Within ML-r²SCAN+rVV10, C18H12Br2F4N2 in P-1 is found to have an atomization energy per atom of 5.04 eV per atom.
InRhO3 in P21/c was studied in ML-r²SCAN, where its atomization energy per atom equals 4.64 eV per atom.